compound	symmetry	method	frequency of the highest polar LO mode [cm-1]
CeIn2S4	P21/c	ML-r²SCAN+rVV10 and r²SCAN	341
V2S2O7	P-1	ML-r²SCAN	1088
CaSeO4 (calcium selenate)	C2/c	ML-r²SCAN	937
MoAs2PRu2O15	P1	ML-PBEsol+U	1048
La2WO6	I4_1/acd	ML-r²SCAN	884
BaCa4S5	P-3m1	ML-r²SCAN+rVV10 and r²SCAN	338
CaMn2AsN	Cmcm	ML-r²SCAN and HSE06	724
Cu2SnO2	I4/mmm	ML-r²SCAN+U and PBEsol+U	655
SrCaMgAs2	Cmc21	ML-r²SCAN+rVV10 and r²SCAN	322
LaAg7S7N8O7	P2_1	ML-r²SCAN	1592
La2GeO2S3	Pnma	ML-r²SCAN+U and HSE06	639
ILuO2	R-3m	ML-r²SCAN	613